Properties predicted by machine learning (not first-principles results).

With ML-r²SCAN+rVV10, we obtain for glassy Sn<sub>2</sub>Se<sub>98</sub> (at.%) (remark: a learned potential made the glass) an energy of formation from the elements of 0.1 eV/atom. Calculations on glassy Si<sub>0.62</sub>Al<sub>0.31</sub>La<sub>0.07</sub>O<sub>0.66</sub>N<sub>0.77</sub> with ML-r²SCAN+rVV10 (remark: a learned potential made the glass) yield an energy of formation from the elements of -2.0 eV/atom. Calculations on glassy (La<sub>2</sub>O<sub>3</sub>)<sub>0.319</sub>(Ta<sub>2</sub>O<sub>5</sub>)<sub>0.227</sub>(HfO<sub>2</sub>)<sub>0.319</sub>(Al<sub>2</sub>O<sub>3</sub>)<sub>0.134</sub> with ML-r²SCAN+rVV10 (remark: a learned potential made the glass) yield an energy of formation from the elements of -3.5 eV/atom. Calculations on glassy (SiO<sub>2</sub>)<sub>0.602</sub>(Al<sub>2</sub>O<sub>3</sub>)<sub>0.205</sub>(SrO)<sub>0.193</sub> with ML-r²SCAN+rVV10 (remark: a learned potential made the glass) yield an energy of formation from the elements of -3.1 eV/atom.